# Machine-learning estimates for materials that may not exist

When Im-3m Li(110) on P63/mmc Pt2B(10-10) is calculated with ML-r²SCAN+rVV10 (remark: this method failed a lab check), the work of separation W_sep is 2.94 J m⁻².
When amorphous B79La21 oxide is calculated with ML-r²SCAN with HSE06's shift (remark: a learned potential made the glass; this method failed a lab check), the estimated Tauc-plot optical bandgap is 6.74 eV.
When a neutral O vacancy in La2CuRuO6 (P-1) (O-rich) is calculated with ML-r²SCAN+U, the E_form is 3.73 eV.
We ran ML-HSE06+SOC on the interface of In0.9375Ga0.0625As with In0.4375Al0.5625As, pseudomorphic on InP(001) (remark: this method failed a lab check) and found that its ΔEc (second layer relative to the first layer) is 0.78 eV.
We ran ML-r²SCAN on YFe3Sn2 (P6/mmm, #191) and found that its bulk modulus B0 is 100 GPa.
We ran ML-r²SCAN on the C14H12BNO8 (012) surface (P-1, #2) and found that its valence band maximum below the vacuum level is 6.21 eV.
When the Ni–In antisite pair in In2NiSe (R-3m, #166) (charge: 0) is calculated with ML-r²SCAN, the site-exchange energy for two neighboring atoms is 2.34 eV.
We ran ML-r²SCAN+rVV10 on Al0.69Sn0.31O0.776N0.586 glass (remark: a learned potential made the glass) and found that its ΔE_form is -1.93 eV per atom.